ML estimates (not first-principles results)

[ML-HSE06 + spin-orbit coupling] gallium nitride/In0.1875Al0.375Ga0.4375N on a (0001) ZnO substrate: estimated band gap of GaN = 3.05 eV
[ML-HSE06 + spin-orbit coupling] In0.6875Al0.3125As/GaSb on InAs0.75Sb0.25(001): estimated band gap of In0.6875Al0.3125As = 0.490 eV
[ML-HSE06 + spin-orbit coupling] Mg0.375Cd0.0625Zn0.5625O/In0.1875Al0.5625Ga0.25N on a (10−10) GaN substrate: estimated band gap of Mg0.375Cd0.0625Zn0.5625O = 3.19 eV
[ML-HSE06 + spin-orbit coupling] In0.4375Al0.0625Ga0.5As0.5P0.5/In0.125Al0.875As0.25P0.75 on a (001) In0.4375Al0.5625P substrate: estimated band gap of In0.4375Al0.0625Ga0.5As0.5P0.5 = 1.47 eV
[ML-HSE06 + spin-orbit coupling] In0.5Ga0.5As/In0.5Al0.5As0.5625P0.4375 on InP(001): estimated band gap of In0.5Ga0.5As = 0.65 eV
[ML-HSE06 + spin-orbit coupling] In0.4375Al0.125Ga0.4375As/GaAs0.625P0.375 on a (110) AlP substrate: estimated band gap of In0.4375Al0.125Ga0.4375As = 0.72 eV
[ML-HSE06 + spin-orbit coupling] In0.5Al0.5As/InAs0.9375Sb0.0625 on a (001) AlP0.0625Sb0.9375 substrate: estimated band gap of In0.5Al0.5As = 0.89 eV
[ML-HSE06 + spin-orbit coupling] Hg0.5Cd0.5Se/AlAs0.375Sb0.625 on InP(110): estimated band gap of Hg0.5Cd0.5Se = 0.479 eV
[ML-HSE06 + spin-orbit coupling] AlAs0.4375P0.5625/indium phosphide on a (001) In0.5625Ga0.4375As substrate: estimated band gap of AlAs0.4375P0.5625 = 1.47 eV
[ML-HSE06 + spin-orbit coupling] In0.6875Al0.3125As/In0.5Ga0.5As0.1875P0.8125 on a (001) GaAs substrate: estimated band gap of In0.6875Al0.3125As = 1.05 eV
[ML-HSE06 + spin-orbit coupling] Al0.1875Ga0.8125As/In0.125Ga0.875As on a (110) GaP0.8125Sb0.1875 substrate: estimated band gap of Al0.1875Ga0.8125As = 1.60 eV
[ML-HSE06 + spin-orbit coupling] Al0.1875Ga0.8125As0.625Sb0.375/In0.125Al0.875As on a (001) InP substrate: estimated band gap of Al0.1875Ga0.8125As0.625Sb0.375 = 0.90 eV
[ML-HSE06 + spin-orbit coupling] In0.875Ga0.125As0.25P0.75/Cd0.25Mg0.75S on a (001) InP substrate: estimated band gap of In0.875Ga0.125As0.25P0.75 = 1.14 eV
[ML-HSE06 + spin-orbit coupling] In0.3125Al0.6875Sb/In0.5Al0.5As0.625Sb0.375 on a (001) ZnTe substrate: estimated band gap of In0.3125Al0.6875Sb = 1.15 eV
[ML-HSE06 + spin-orbit coupling] InAs/In0.6875Al0.3125P on GaSb(001): estimated band gap of InAs = 0.268 eV
[ML-HSE06 + spin-orbit coupling] In0.0625Al0.9375As0.1875P0.8125/Al0.6875Ga0.3125As on a (110) GaAs substrate: estimated band gap of In0.0625Al0.9375As0.1875P0.8125 = 2.01 eV
[ML-HSE06 + spin-orbit coupling] Zn0.5Cd0.5Se/In0.25Al0.75As0.25Sb0.75 on a (110) InP substrate: estimated band gap of Zn0.5Cd0.5Se = 1.75 eV
[ML-HSE06 + spin-orbit coupling] Mg0.125Zn0.875O/Al0.125Ga0.875N on a (0001) GaN substrate: estimated band gap of Mg0.125Zn0.875O = 2.75 eV
[ML-HSE06 + spin-orbit coupling] AlAs0.875Sb0.125/Al0.6875Ga0.3125As0.625Sb0.375 on a (110) GaAs0.25P0.75 substrate: estimated band gap of AlAs0.875Sb0.125 = 1.07 eV
[ML-HSE06 + spin-orbit coupling] Zn0.1875Cd0.8125Se/In0.5625Al0.4375As on a (001) AlAs0.4375Sb0.5625 substrate: estimated band gap of Zn0.1875Cd0.8125Se = 1.46 eV
[ML-HSE06 + spin-orbit coupling] Si0.03125Ge0.96875/AlAs0.625Sb0.375 on Si(001): estimated band gap of Si0.03125Ge0.96875 = 0.529 eV
[ML-HSE06 + spin-orbit coupling] GaAs0.0625Sb0.9375/Al0.9375Ga0.0625As on a (001) Al0.75Ga0.25As substrate: estimated band gap of GaAs0.0625Sb0.9375 = 0.484 eV
[ML-HSE06 + spin-orbit coupling] In0.9375Ga0.0625As0.9375Sb0.0625/aluminum antimonide on a (001) In0.6875Ga0.3125Sb substrate: estimated band gap of In0.9375Ga0.0625As0.9375Sb0.0625 = 0.075 eV
[ML-HSE06 + spin-orbit coupling] Zn0.1875Cd0.8125Se/Cd0.0625Mg0.9375S0.6875Se0.3125 on a (001) InP substrate: estimated band gap of Zn0.1875Cd0.8125Se = 1.45 eV
[ML-HSE06 + spin-orbit coupling] In0.0625Al0.9375P/Al0.8125Ga0.1875As0.8125P0.1875 on a (001) GaAs substrate: estimated band gap of In0.0625Al0.9375P = 1.92 eV
[ML-HSE06 + spin-orbit coupling] In0.375Al0.625Sb/In0.9375Al0.0625As0.5P0.5 on a (110) InP substrate: estimated band gap of In0.375Al0.625Sb = 0.60 eV
[ML-HSE06 + spin-orbit coupling] GaAs0.3125Sb0.6875/Hg0.0625Zn0.9375Se on InP(001): estimated band gap of GaAs0.3125Sb0.6875 = 0.65 eV
[ML-HSE06 + spin-orbit coupling] GaP0.6875Sb0.3125/AlAs0.6875P0.1875Sb0.125 on a (001) AlP substrate: estimated band gap of GaP0.6875Sb0.3125 = 1.18 eV
[ML-HSE06 + spin-orbit coupling] AlAs0.375P0.625/MgSe0.75Te0.25 on a (110) GaAs substrate: estimated band gap of AlAs0.375P0.625 = 2.01 eV
[ML-HSE06 + spin-orbit coupling] In0.25Al0.75As/InAs0.375P0.625 on a (001) InP substrate: estimated band gap of In0.25Al0.75As = 1.76 eV
[ML-HSE06 + spin-orbit coupling] germanium/Al0.5625Ga0.4375As on a (001) In0.05Ga0.95As substrate: estimated band gap of Ge = 0.71 eV
[ML-HSE06 + spin-orbit coupling] In0.1875Ga0.8125As/Hg0.4375Zn0.5625S0.875Se0.0625Te0.0625 on a (110) In0.045Ga0.955As substrate: estimated band gap of In0.1875Ga0.8125As = 1.05 eV